Read every value below as a machine-learned estimate of what the stated method would give, not as a calculation or measurement. Some random noise has been added.

Q: What is the ML-HSE06 pair dissociation energy (energy needed to split the neutral pair into isolated neutral defects) for the 1NN complex of the As_Ge substitutional defect with substitutional In in Ge? A: 1.7 eV.
In this work, the incremental binding energy (separate cluster and interstitial minus the combined complex, all neutral) for germanium containing Ru at an interstitial site attached to the C2V cluster at the ML-HSE06 level is 4.3 eV.
Here the attachment energy (one extra neutral interstitial joining a neutral cluster, positive if bound) for the BV cluster in germanium after capturing an interstitial Cu atom is given by ML-HSE06 as 3.92 eV.
In ML-HSE06, the incremental interstitial binding energy associated with the defect in Si (Fd-3m) made by adding the Cl_i defect to a cluster of two C substituted next to a vacancy (remark: all defects neutral) is 4.12 eV.
We consider interstitial Co added to a vacant site bordered by one Te in substitutional positions in germanium (remark: all defects neutral), for which the ML-HSE06 binding energy of the added interstitial is 3.4 eV.
The predicted trapping energy (energy released when the neutral cluster binds one more neutral interstitial) for Co at an interstitial site added to a single Te4V defect in Ge, using ML-HSE06, is about 1.7 eV.
In the ML-HSE06 description of a complex of a single W atom replacing Si and one Sn atom in place of a host Si atom at nearest-neighbour separation in SiGe, ordered as zinc blende (the real alloy is random) (remark: all defects neutral), the pair binding energy is about 0.43 eV.
The ML-HSE06 prediction for the pairwise binding energy of the nearest-neighbour pair of Zr on a host lattice site and an extra Zr atom between lattice sites in silicon (remark: all defects neutral) is about 1.28 eV.
Within the ML-HSE06 approximation, the pairing energy (isolated neutral defects minus neutral pair, positive if bound) for interstitial Zr and the Ca-on-Ge substitution side by side in SiGe, ordered as zinc blende (the real alloy is random) takes the value 2.4 eV.
Using ML-HSE06, we find that the defect-pair binding energy (all species neutral, positive for attraction) for Na substituting for Si in the first coordination shell of Ge substituting for Si in silicon is 0.4 eV.
If you need the binding energy for a defect pair in silicon with substitutional Te next to a single Co interstitial (remark: all defects neutral), ML-HSE06 gives 0.84 eV.
If ML-HSE06 is used for P at a site normally held by Ge paired with an interstitial vanadium atom at nearest-neighbour distance in SiGe, ordered as zinc blende (the real alloy is random) (remark: all defects neutral), the resulting pair binding energy is 0.97 eV.
Property: binding energy; system: Zn at an interstitial site directly beside an extra Li atom between lattice sites in SiGe, ordered as zinc blende (the real alloy is random) (remark: all defects neutral); ML-HSE06 value: 0.66 eV.
